formula, symmetry, case, method, remark, result
FBi (0001), No. 194, -, ML-DFT-r2SCAN, -, surface energy 0.10 J/m2
Ca3GeO, No. 166, H interstitial defect, "an ML model of the study of a defect (r2SCAN, against HSE06's band edges)", further charges may be stable, "defect's formation energy in mid-gap, under the growth that favours it 0.87 eV"
NaFe5O8, No. 212, -, ML-r2SCAN+U, -, formation energy -1.72 eV/atom
Zr8InSb6Pt8Au (311), No. 215, -, ML-DFT-r2SCAN, -, surface energy 1.65 J/m2
tetragonal WSi2 (001) on top of cubic NbC (100), -, -, ML-r2SCAN+rVV10, this method failed a lab check, work of separation 2.60 J/m²
"(Gd,Tm)Ox-inserted amorphous SiO2/HfO2 (inserted cations: 50% Gd, 50% Tm)", -, -, ML-DFT-r2SCAN, a learned potential made the glass; this method failed a lab check; the HfO2 is largely crystalline, threshold shift -0.345 V
AlB2-type YSi2 (10-11) on top of cubic PbS (100), -, -, ML-r2SCAN+rVV10 with HSE06 band edges, this method failed a lab check, electron barrier -0.22 eV
a-In27.9Si5.1Zn3.9Hf2.4O60.7, -, -, ML-DFT-r2SCAN, a learned potential made the glass, static dielectric constant 14.7
"a-Si–Ta–O–N (22.9 at.% Si, 12.3 at.% Ta, 40.8 at.% O and 24 at.% N)", -, -, ML-DFT-r2SCAN, a learned potential made the glass, formation energy -2.12 eV/atom
MoSc on amorphous SiO2, -, -, ML-DFT-r2SCAN, a learned potential made the glass, unrelaxed work of separation 3.20 J/m²
orthorhombic LaInO3 (110)/hexagonal MoTe2 (0001) heterointerface, -, -, ML-r2SCAN+rVV10 with HSE06 band edges, -, valence offset (film less substrate) -1.30 eV
Au3Si (001), No. 59, -, ML-DFT-r2SCAN, -, work function 4.92 eV
BaAg2SiO4, No. 121, -, ML-DFT-r2SCAN, -, shear modulus 28.2 GPa
ErNiGa2, No. 63, -, ML-DFT-r2SCAN, -, plasma frequency 4.22 eV
AlZn6In3S12, P21, (011) surface, ML-DFT-r2SCAN, -, surface energy 0.49 J/m2
junction between KTaxNb1−xO3 (x = 0.5) and LaAlxSc1−xO3 (x = 0.75) on La0.5Bi0.5Al0.75Sc0.25O3(001), -, -, an ML model of a dielectric-dependent hybrid+SOC, this method failed a lab check, hole barrier from the first layer into the second -0.13 eV
RbGa3Br8, C2/m, -, ML-r2SCAN+rVV10, -, formation energy -1.07 eV/atom
Cu2CdMnTe2Se2 (30-1), No. 6, -, ML-DFT-r2SCAN, -, surface energy 0.30 J/m2
NdMnO3, No. 164, -, ML-DFT-HSE06, 4f levels left out, estimated band gap 0.51 eV
a-ZrScBN (atomic ratio Zr:Sc:B:N = 47:7:37:9), -, -, ML-DFT-r2SCAN, a learned potential made the glass, density 5.69 g/cm³
Ba4Cu2B4Te9S3, No. 18, -, ML-DFT-r2SCAN, -, shear modulus 13.7 GPa
NaCu3Ru2O6, No. 12, -, ML-DFT-r2SCAN, -, shear modulus 41.7 GPa
"amorphous gallium-arsenic-sulfur (14 at.% Ga, 5 at.% As and 81 at.% S)", -, -, ML-r2SCAN+D3, a learned potential made the glass, formation energy -0.15 eV/atom
junction between InAs1−xPx (x = 0.1875) and InxGa1−xAs (x = 0.4375) on InP(001), -, -, ML-HSE06+SOC, this method failed a lab check, electron barrier from the first layer into the second 0.09 eV
a-Al24.3Y7.3Hf6.9O61.4, -, -, ML-DFT-r2SCAN, a learned potential made the glass, static dielectric constant 12.4
"LaZn5 on a Si (001) substrate, with Be segregation", -, -, ML-DFT-r2SCAN, -, interface energy 0.75 J/m²
P in the Al matrix (T = 450 K), -, -, ML-DFT-r2SCAN, -, free energy of segregation to grain boundaries -0.61 eV
Zr2AlN5, No. 28, -, ML-DFT-r2SCAN, -, formation energy -1.22 eV/atom
MgRh3 (0001), No. 194, -, ML-r2SCAN+rVV10, -, surface energy 2.10 J/m2
cubic ZrRu (100) on top of spinel MgIn2S4 (100), -, -, ML-r2SCAN+rVV10 with HSE06 band edges, this method failed a lab check, electron barrier 0.33 eV
Na3(CO3)F, No. 167, antisite F on the O sublattice, ML-DFT-HSE06, further charges may be stable, transition level above valence band (0/-1) 3.83 eV
CuInTiTe4, No. 10, -, ML-r2SCAN+rVV10, -, estimated band gap 0.00 eV